A machine-learned model estimated all of the following values to approximate the stated functional; they are not calculations or measurements. Some random noise has been added.

The binding energy E$_b$ (positive means attraction) for neutral defects for the complex formed by a substitutional vanadium impurity at the zinc site and a substitutional magnesium impurity at the zinc site in zinc-blende TeZn, according to ML-predicted HSE06 hybrid DFT, is about 0.62 eV.
Q: What is the ML-predicted HSE06 hybrid DFT interstitial trapping energy for the Hf_i defect attached to the Zn3V cluster in diamond cubic Si (Fd-3m) (remark: all defects neutral)? A: about 2.4 eV.
The table lists the ML-predicted HSE06 hybrid DFT E_bind for neutral pair from neutral constituents (positive means attraction) for the vacancy–Ge complex (V_{Cd}–Ge_{Cd}) in cubic CdTe as 1.75 eV.
The relaxed adhesion energy (work per area to split the interface, minimized over which surface keeps the impurity) obtained with ML-predicted r2SCAN+rVV10 for B-ended ScB2 (11-21) (aluminium diboride structure) covered first with Cl at a coverage of 2.33 ML and then with Sb (0001) (remark: this method has passed no lab check, and failed one on pairs that react) is 0.7 J/m².
The predicted pairing energy (positive if bound) for neutral pair from neutral constituents for an As dopant on a Zr site paired with a Pt dopant on a Hf site in ordered Hf<sub>0.5</sub>Zr<sub>0.5</sub>O<sub>2</sub> (Pc, an ordered alloy), using ML-predicted HSE06 hybrid DFT, is about 4.0 eV.
Question: For the (Co_i–B_i) defect complex in θ-Al2O3, what is the complex binding energy for neutral pair from neutral constituents (energy released on pairing) in ML-predicted HSE06 hybrid DFT? Answer: 2.2 eV.
In this work, the relaxed separation work for a layer of AgMg (110) on a substrate of ScB2 (10-11) (aluminium diboride structure) with F at an areal density of 4.8 nm^-2 sandwiched between them (remark: this method has passed no lab check, and failed one on pairs that react) at the ML-predicted r2SCAN+rVV10 level is 1.25 J/m².
For a system consisting of the Ge-on-Si substitution at the junction of Yb (fcc) and Si (100) (remark: an idealized interface), the ML-predicted r2SCAN meta-GGA segregation energy per dopant atom is -0.1 eV.
Going by ML-predicted r2SCAN+rVV10, the separation energy per unit area (after relaxation, impurity kept on the side that minimizes the energy) for Ag (111) deposited over 8.7e14 B atoms per square centimetre on WB (112) (α-MoB structure) (remark: this method has passed no lab check, and failed one on pairs that react) should be about 2.00 J/m².
The predicted relaxed film-substrate work of separation for Au (111) on TaSi2 (10-11) (C40 structure) with S impurities at 1.4e15 cm⁻² where the two meet (remark: not checked against measurements), using ML-predicted r2SCAN meta-GGA, is 0.1 J/m².
As for the Ti_i defect where Er meets Si (100) (remark: an idealized interface), the dopant segregation energy (positive if the dopant prefers the semiconductor interior to every interface site) with ML-predicted r2SCAN meta-GGA comes out at about -1.2 eV.
For the complex formed when one Ta atom in an interstitial position joins the dopant-decorated vacancy Zn4V in Si-I, ML-predicted HSE06 hybrid DFT gives the interstitial detachment energy (cost of moving the added interstitial far from the cluster, all species neutral) as 1.6 eV.
For interstitial N at the Ca (fcc)/Si (111) interface (remark: an idealized interface), the interfacial segregation energy (energy at the preferred interface site, taking the semiconductor interior as zero) expected from ML-predicted r2SCAN meta-GGA is about -2.48 eV.
